Hf2V2GeSi (P4mm)
functional: ML-r²SCAN
ΔHf: -0.73 eV atom⁻¹